Machine-learning estimates, not calculations

Crystal & Functional & Work of interfacial separation [J/m^2] \\
\hline
Fm-3m YB12(100) on Fd-3m Bi2Ru2O7(100) & surrogate r²SCAN+rVV10 & 3.2 \\
P21/m TaSe3(001) on I41md TaP(101) & surrogate r²SCAN+rVV10 & 1.2 \\